# Estimates from a network trained on simulations for real and hypothetical materials

ML-r2SCAN+rVV10 predicts that the Y–Se exchange defect in YScSbSe [#160] (charge: 0) has an energy to exchange two nearby atoms of 5.94 eV. ML-r2SCAN+U gives the Sr–Re exchange defect in double perovskite Sr₂NiReO₆ (charge: 0) an energy to exchange two nearby atoms of 5.85 eV. ML-r²SCAN predicts that the Al–Fe exchange defect in Zr₆Fe₇Al₁₆ [#225] (charge: 0) has an energy to exchange two nearby atoms of 0.70 eV. ML-r²SCAN predicts that Ti and Se on each other's sites in Ti20Se19 [P1] (charge: 0) has an energy to exchange two nearby atoms of 4.00 eV.